ML-r2SCAN meta-GGA predicts that FeV4Zn3Zr6 (P-1) has an elastic shear modulus of 41.0 GPa. ML-r2SCAN meta-GGA predicts that Ga5PC7N16 (R-3c) has an elastic shear modulus of 41.7 GPa. ML-r2SCAN meta-GGA predicts that Ag2As3Si4 (C2/m) has an elastic shear modulus of 31.7 GPa. ML-r2SCAN meta-GGA gives CdHf3Ir4Li4Si4 (P2) an elastic shear modulus of 79 GPa. ML-r2SCAN meta-GGA gives CuAs2 (P21/c) an elastic shear modulus of 40.0 GPa. ML-r2SCAN meta-GGA predicts that Au2Ca2Ga (C2/c) has an elastic shear modulus of 23.1 GPa. ML-r2SCAN meta-GGA predicts that Ca4Ir2PdAu (R-3m) has an elastic shear modulus of 32.6 GPa. ML-r2SCAN+rVV10 gives O29V12 (C2/m) an elastic shear modulus of 45.3 GPa. ML-r2SCAN meta-GGA gives Y2PtGa (P21/m) an elastic shear modulus of 29.1 GPa. ML-r2SCAN meta-GGA predicts that AgMgPd4 (Pmn21) has an elastic shear modulus of 45.6 GPa. ML-r2SCAN meta-GGA gives SrCa19 (P4/mmm) an elastic shear modulus of 8.4 GPa. ML-r2SCAN meta-GGA predicts that Co3Cu3Mg2NiSi8 (P-3) has an elastic shear modulus of 68 GPa.